Compound, Space group, Theory, Result
Au3 Ca2 Sn1, Pmm2, ML-r2SCAN meta-GGA, ω_p 4.9 eV
Ag1 Mn1 Pd2, P4/mmm, ML-r2SCAN meta-GGA, ω_p 5.3 eV
Co2 Fe3 Ti4, P3̄m1, ML-r2SCAN meta-GGA, ω_p 3.4 eV
Zr4InAlC2, P-6m2, ML-r2SCAN meta-GGA, ω_p 3.8 eV
In3 Nb10 Ni3, Fmm2, ML-r2SCAN meta-GGA, ω_p 2.4 eV
Ba1 Ca1 Cu1, Pm, ML-r2SCAN+rVV10, ω_p 2.2 eV
Mg2GeAs8Ir5, Pmmm, ML-r2SCAN meta-GGA, ω_p 2.8 eV
Cd1 Sr1 Tl1, C2/m, ML-r2SCAN meta-GGA, ω_p 3.7 eV
Al2 Ga1 Y8, C2/m, ML-r2SCAN meta-GGA, ω_p 1.8 eV
Al6 Co3 Ir3 Ni3 Rh4, P1, ML-r2SCAN meta-GGA, ω_p 3.1 eV
Ca1 Ga2 Sc2, C2/m, ML-r2SCAN meta-GGA, ω_p 1.9 eV
As3 Mn3 Ti1, P2₁/m, ML-r2SCAN meta-GGA, ω_p 2.3 eV
Ag2 Ga1 Zn5, I4mm, ML-r2SCAN meta-GGA, ω_p 7.6 eV
Mn1 Sr1, Cmcm, ML-r2SCAN meta-GGA, ω_p 2.2 eV
Ni2Si3, P-3m1, ML-r2SCAN meta-GGA, ω_p 5.6 eV
Ag2 Pd27 Sb3 V4, P4/nmm, ML-r2SCAN meta-GGA, ω_p 2.5 eV
TiVPt4, Pmmm, ML-r2SCAN meta-GGA, ω_p 3.9 eV
Ca1 Ga2 Ni1 Ru1, I4̄m2, ML-r2SCAN meta-GGA, ω_p 2.4 eV
Ba8Zr3Zn12Ga15Au2, Cm, ML-r2SCAN meta-GGA, ω_p 2.3 eV
Ba3 Pd3 Te9 U1 Y2, P4/mmm, ML-r2SCAN meta-GGA, ω_p 1.8 eV
Ca2Cu2O15, R-3m, ML-r2SCAN meta-GGA, ω_p 1.1 eV
Rh2 Sc6 Zn1, Immm, ML-r2SCAN meta-GGA, ω_p 1.6 eV
Fe8 In2 Sn1, C2/m, ML-r2SCAN meta-GGA, ω_p 4.7 eV
C5 Nb4 Ta2, C2/m, "ML-r2SCAN, from the Fermi surface", average plasma frequency 3.9 eV
Pd2Pt5Cu2, C2/m, ML-r2SCAN meta-GGA, ω_p 3.9 eV
Cu3 Ta1, I4/mmm, ML-r2SCAN meta-GGA, ω_p 4.2 eV
Ca1 Ga3 In8 Ir4 Pd4, P1, ML-r2SCAN meta-GGA, ω_p 3.3 eV
Cu2 O1 Ti1 V3 W1, R3̄m, ML-r2SCAN meta-GGA, ω_p 2.3 eV
EuAuAs, P63/mmc, ML-r2SCAN meta-GGA, ω_p 1.4 eV
Ge1 Mg1 Rh1, P4/nmm, ML-r2SCAN meta-GGA, ω_p 4.5 eV
In2 Sn1 Zn1, Fm3̄m, ML-r2SCAN meta-GGA, ω_p 9.4 eV
Cu3 Ni1 Pd2 Pt2 Y5, P4/mmm, ML-r2SCAN meta-GGA, ω_p 3.9 eV